Estimates for ideal, clean interfaces

Q: What does ML-r2SCAN+rVV10 give for WB₂ (0001) (P6₃/mmc) grown on K₂Se (111) (Fm-3m) (remark: this method failed a lab check: work of separation)?
A: The W_sep is 0.48 J/m2.

Task: estimate the ML-r2SCAN+rVV10 result for TiN (100) (Fm-3m) grown on PbSe (110) (Fm-3m) (remark: this method failed a lab check: work of separation).
Answer: W_sep 0.92 J/m2

Task: estimate the ML-r2SCAN+rVV10 result for HoTl (110) (Pm-3m) grown on Sr₃Ti₂O₇ (001) (I4/mmm) (remark: this method failed a lab check: work of separation).
Answer: W_sep 1.28 J/m2

Q: What does ML-r2SCAN+rVV10 give for SiO₂ (100) (P4₁2₁2) grown on SnS (100) (Pnma)?
A: The W_sep is 1.18 J/m2.

Q: What does ML-r2SCAN+rVV10 give for FeNi₃ (110) (Pm-3m) grown on Ni₃Ge (110) (Pm-3m)?
A: The W_sep is 5.69 J/m2.

Q: What does ML-r2SCAN+rVV10 give for CuAu₃ (100) (Pm-3m) grown on YGe (001) (Cmcm)?
A: The W_sep is 2.64 J/m2.

Q: What does ML-r2SCAN+rVV10 give for IrO₂ (110) (P4₂/mnm) grown on MgAg (110) (Pm-3m)?
A: The W_sep is 3.29 J/m2.

Task: estimate the ML-r2SCAN+rVV10 result for GaSb (110) (F-43m) grown on BeSiN₂ (100) (Pna2₁).
Answer: W_sep 1.33 J/m2

Task: estimate the ML-r2SCAN+rVV10 result for Fm-3m Cu(111) on Pnnm RuSb2(101) (remark: this method failed a lab check: work of separation).
Answer: W_sep 2.28 J/m2

Task: estimate the ML-r2SCAN+rVV10 result for ZrO₂ (100) (P4₂/nmc) grown on C (100) (Fd-3m).
Answer: W_sep 1.35 J/m2

Q: What does ML-r2SCAN+rVV10 give for La(001) on V-ended V2AlC(0001) (211 MAX structure) (remark: this method has passed no lab check, and failed one on pairs that react)?
A: The W_sep is 2.83 J/m2.

Q: What does ML-r2SCAN+rVV10 give for FeSi (100) (P2₁3) grown on CdZnTe₂ (001) (P-4m2) [zincblende (100)]?
A: The W_sep is 1.53 J/m2.